Machine-learning estimates for materials that may not exist (not calculations)

[ML-HSE06] CNGS (Ca₃Ga₃NbSi₂O₁₄): ion-clamped dielectric constant = 3.2
[ML-r²SCAN+rVV10] Cmc21 Si2N2O(110) on Cmce BaSiN2(010) (remark: this method failed a lab check): work of interfacial separation = 1.5 J m⁻²
[ML-r2SCAN] amorphous Fe₀.₆₁B₀.₂Zr₀.₁₃Mo₀.₀₆ (remark: a learned potential made the glass; the modulus is about 15% above a fully relaxed glass's): Young's modulus E = 151 GPa
[ML-r2SCAN] LaBa2MgTe4 (R-3m): shear modulus G = 18 GPa
[ML-HSE06 + spin-orbit coupling] MgS/Si₀.₄₆₈₇₅Ge₀.₄₀₆₂₅Sn₀.₁₂₅, pseudomorphic on Ge(001) (remark: this method failed a lab check): valence band offset (MgS relative to Si₀.₄₆₈₇₅Ge₀.₄₀₆₂₅Sn₀.₁₂₅) = -2.4 eV
[ML-r2SCAN] Ag2 Ru1 (110) (I4/mmm): workfunction = 4.5 eV
[ML-r²SCAN+U] La3 O12 P2 Ta1 (011̄1) (R3̄m), from the bulk band edges: ionization potential (IP) = 6.9 eV
[ML-r²SCAN+rVV10 with HSE06 band edges] monoclinic As₂Se₃(010) contacted by tetragonal FePt(001) (remark: this method failed a lab check): n-type Schottky barrier = 1.3 eV
[ML-r²SCAN+rVV10 with HSE06 band edges] cubic CoCr₂O₄(100)/cubic SrF₂(111) junction: valence band offset (CoCr₂O₄ relative to SrF₂) = 3.8 eV
[ML-r2SCAN] amorphous SiO₂/HfO₂ with a mixed-oxide dipole layer (50% Mg, 50% Sc, 10.9×10¹⁴ cations/cm²) (remark: a learned potential made the glass; this method failed a lab check; the HfO2 is largely crystalline): threshold voltage shift = -0.26 V
[ML-r²SCAN+rVV10] orthorhombic BaMgF₄(010) grown on B1 NaI(110) (remark: this method failed a lab check): work of interfacial separation = 0.4 J m⁻²
[ML-r²SCAN+U+rVV10] O8 Sc4 Ti1 (110) (C2/m): ionization potential (IP) = 6.3 eV